Approximate values from a learned model for known or invented materials (not calculations)

Task: estimate the ML-r2SCAN+rVV10 result for Zr(0001) on PtCoO2(01−12) (delafossite structure) (remark: this method failed a lab check).
Answer: separation work 4.80 J/m^2

Q: What does ML-r2SCAN+rVV10 give for Ba3Pa2MnSn2S11 (space group P-1)?
A: The predicted band-gap energy is 0.98 eV.